# Machine-learning estimates for known or invented materials (not first-principles results)

F in Pt at 750 K by ML-DFT (r2SCAN) -> free energy of segregation to grain boundaries -0.60 eV
KNa2FeO3 in #62 by ML-hybrid DFT (HSE06) -> electronic permittivity 3.00
Ba2Zn3 in #63 by ML-DFT (r2SCAN) -> formation energy -0.17 eV/atom
Ba2SiSb4 in #122, at 300 K by ML-r²SCAN+rVV10 -> isotopically pure lattice thermal conductivity 0.68 W/(m K)